| Formula | Space group | Case | Method | Remark | Result |
|---|---|---|---|---|---|
| GeSiS4 (110) surface | I4_1md | - | ML-r²SCAN | - | ionization potential 6.31 eV |
| Ta0.56Si0.27La0.17O2.195 glass | - | - | an ML model of a learned potential | - | density 5.79 g/cm³ |
| interface between Ta(110) and WO3(−101) | - | - | ML-r²SCAN+rVV10 | this method failed a lab check | work of separation 2.54 J/m² |
| InFe3Se4 | P1 | - | ML-r²SCAN+rVV10 | - | electron effective mass 5.3 m_e |
| amorphous Si64Al36 oxynitride with 62% N | - | - | ML-r²SCAN | a learned potential made the glass | static dielectric constant 8.3 |
| CeZr2S (001) surface | P4_2/n | - | ML-r²SCAN | - | work function 2.99 eV |
| Ho2GeCl2 (0001) surface | R-3m | - | ML-r²SCAN+rVV10 | 4f levels left out | ionization potential 4.44 eV |
| MgTe | F-43m | Mn_Mg | ML-HSE06 | further charges may be stable | transition level above valence band (+1/0) 0.01 eV |
| amorphous B19Sb23S58 | - | - | ML-r²SCAN+rVV10 | a learned potential made the glass | formation energy -0.38 eV/atom |
| Er2MoO5 | P4/m | (100) surface | ML-r²SCAN | 4f levels left out | ionization potential 4.14 eV |
| Ta3Al4Zn5 (010) surface | Cmmm | - | an ML model of the study of adsorption in HSE06+D4 (starting from r²SCAN's structures) | - | adsorption energy of H by HSE06+D4 -0.54 eV |
| a-Al0.5Si0.5O1.07N0.46/GaN gate stack | - | - | ML-r²SCAN with hybrid band edges | a learned potential made the glass; this method failed a lab check | electron barrier 2.92 eV |
| NaSbO3/LaAl0.5Sc0.5O3 on SrZr0.25Ti0.75O3(001) | - | - | an ML model of a dielectric-dependent hybrid + SOC | this method failed a lab check | electron barrier from the first layer into the second 3.88 eV |
| Ca3Ru2Se9 | R-3m | (01-12) surface | ML-r²SCAN | - | work function 4.91 eV |
| CrF3 (01-12) surface | R-3c | from the bulk band edges | ML-HSE06 | - | ionization potential 10.66 eV |
| non-crystalline Nb61P18Zr21 | - | - | ML-r²SCAN | a learned potential made the glass | formation energy -0.36 eV/atom |
| Y4AgBSe6S2 | C2/c | - | ML-r²SCAN | - | estimated band gap 1.57 eV |
| Cr2TcGaO6 | P1 | - | ML-r²SCAN+U | - | electron effective mass 4.6 m_e |
| Hf7Al40Mo | I4mm | - | ML-r²SCAN | - | formation energy -0.25 eV/atom |
| MgHf2Pr9 (001) surface | P4/mmm | - | ML-BEEF-vdW, on RPBE's structures | - | adsorption energy of H by BEEF-vdW -0.69 eV |
| a-Zr0.8Ti0.2O2/single-layer WSe2 gate stack | - | - | ML-r²SCAN with hybrid band edges | a learned potential made the glass; this method failed a lab check | electron barrier 0.68 eV |
| Ac3Fe2RhO9 | P-3m1 | - | ML-r²SCAN | - | formation energy -2.64 eV/atom |
| Ag4MoO5 | P-1 | - | ML-r²SCAN | - | hole mass 2.34 m_e |
| MgMnSe2 | P3m1 | - | ML-r²SCAN and HSE06 | - | electronic permittivity 4.74 |